A fitted model's guesses for known or invented materials (not calculations):

crystal  symmetry  system  theory  remark  result
LaCr2Ga  Pna21  -  ML-r²SCAN  -  estimated bandgap 0.00 eV
Ag1 F8 K1 Zn1  P2<sub>1</sub>/c, no. 14  -  ML-r²SCAN  -  estimated bandgap 1.39 eV
a-As<sub>13</sub>Se<sub>87</sub>  -  -  ML-r²SCAN  a learned potential made the glass  static dielectric constant ε<sub>0</sub> 9.0
monoclinic Cu<sub>2</sub>GeSe<sub>3</sub>(010)/tetragonal Ca<sub>4</sub>As<sub>2</sub>O(103) interface  -  -  ML-r²SCAN+rVV10 with HSE06 band edges  -  VBO (film relative to the substrate) -0.21 eV
Po1 Zr1 (10-14)  P6<sub>3</sub>/m, no. 176  -  ML-GGA-PBEsol  -  work function φ 3.63 eV
Rh  P6<sub>3</sub>/mmc, no. 194  dilute-limit S incorporation  ML-r²SCAN  -  ΔH<sub>sol</sub> (elemental solute reference) 0.90 eV
Ag1 B3 C2 Mn4 Nb2 Sc1  P-6m2, no. 187  -  ML-r²SCAN  -  ħω_p 2.05 eV
a-Ga<sub>15</sub>As<sub>11</sub>Te<sub>11</sub>Se<sub>63</sub>  -  -  ML-HSE  a learned potential made the glass  estimated band gap excluding tail states 1.75 eV